Surrogate-model predictions for possibly hypothetical materials:

[ML-r2SCAN+rVV10] Mo7ReS16 (Amm2): stiffness matrix element C12 = 43 GPa
[ML-r2SCAN meta-GGA] CaAu3P2 (C2/m): stiffness matrix element C12 = 70 GPa
[ML-r2SCAN meta-GGA] NiCo4PdS8 (R3m): stiffness matrix element C12 = 88 GPa
[ML-r2SCAN meta-GGA] Cs3K9Co4H20 (P31m): stiffness matrix element C12 = 10 GPa
[ML-r2SCAN meta-GGA] ScPdSb (Pnma): stiffness matrix element C12 = 81 GPa
[ML-r2SCAN meta-GGA] Ti3Nb9Si4 (P63/mmc): stiffness matrix element C12 = 130 GPa
[ML-r2SCAN meta-GGA] Ca2AgAl6 (C2/m): stiffness matrix element C12 = 40 GPa
[ML-r2SCAN+rVV10] Sr2AlSi (Ia-3d): stiffness matrix element C12 = 20 GPa
[ML-r2SCAN meta-GGA] Ta2FePtSn2 (I-42d): stiffness matrix element C12 = 127 GPa
[ML-r2SCAN meta-GGA] Ca2InAu (Amm2): stiffness matrix element C12 = 38 GPa
[ML-r2SCAN meta-GGA] Ho4Ga12Ni9As2Au8 (I4/mmm): stiffness matrix element C12 = 97 GPa
[ML-r2SCAN meta-GGA] LiNpSe2 (R-3m): stiffness matrix element C12 = 29 GPa
[ML-r2SCAN+rVV10] Bi3N (R3m): stiffness matrix element C12 = 31 GPa
[ML-r2SCAN meta-GGA] YNi3C (P4mm): stiffness matrix element C12 = 108 GPa
[ML-r2SCAN meta-GGA] Hf2Mn5 (C2/m): stiffness matrix element C12 = 26 GPa
[ML-r2SCAN meta-GGA] Y3Mn3CuGe2 (P-62m): stiffness matrix element C12 = 42 GPa
[ML-r2SCAN meta-GGA] CaZrPd2 (P4/mmm): stiffness matrix element C12 = 72 GPa
[ML-r2SCAN+rVV10 and r2SCAN] K3BiPu2S6 (C2/m): stiffness matrix element C12 = 27 GPa
[ML-r2SCAN+rVV10] La4MgTe7 (Cm): stiffness matrix element C12 = 33 GPa
[ML-r2SCAN meta-GGA] Y4CuAs2S7 (P3): stiffness matrix element C12 = 50 GPa
[ML-r2SCAN meta-GGA] PdCuIn2 (P4/mmm): stiffness matrix element C12 = 98 GPa
[ML-r2SCAN+rVV10] BiIn3Te4 (R-3m): stiffness matrix element C12 = 34 GPa
[ML-r2SCAN meta-GGA] Al2Co3Si (R-3m): stiffness matrix element C12 = 118 GPa
[ML-r2SCAN meta-GGA] Pd8Cu (I4/mmm): stiffness matrix element C12 = 110 GPa
[ML-r2SCAN meta-GGA] NiSn2PdPt2Rh2 (C2/m): stiffness matrix element C12 = 167 GPa
[ML-r2SCAN+U] Sr4LaMn5O15 (C2/m): stiffness matrix element C12 = 108 GPa
[ML-r2SCAN+rVV10] Ba3Y2S6 (I4/mmm): stiffness matrix element C12 = 42 GPa
[ML-r2SCAN meta-GGA] NbRu2Zn (Fm-3m): stiffness matrix element C12 = 183 GPa
[ML-r2SCAN+rVV10 and r2SCAN] Mg8SiSn4Ge3As16 (P-3c1): stiffness matrix element C12 = 41 GPa
[ML-r2SCAN meta-GGA] Sr3Tl2WO9 (P-3m1): stiffness matrix element C12 = 94 GPa
[ML-r2SCAN meta-GGA] CeCrTe (Pmn21): stiffness matrix element C12 = 33 GPa
[ML-r2SCAN meta-GGA] ScZr4C4 (I4/m): stiffness matrix element C12 = 82 GPa